ML-r2SCAN+rVV10 predicts that the TiSi2 (010) (Cmcm)/cubic TiN (100) interface, fit 2 (remark: this method failed a lab check) has a work of separation of 1.97 J/m².
ML-r2SCAN+rVV10 predicts that F-43m CdS(110) on Fm-3m SrS(100), fit 2 (remark: this method failed a lab check) has a work of separation of 0.50 J/m².
ML-r2SCAN+rVV10 gives the rhombohedral YOF (01-12)/rhombohedral CaCO3 (0001) interface (remark: this method failed a lab check) a work of separation of 0.95 J/m².
ML-r2SCAN+rVV10 predicts that the cubic LaMg (100)/tetragonal HgCdTe2 (100) [zincblende (110)] interface (remark: this method failed a lab check) has a work of separation of 2.13 J/m².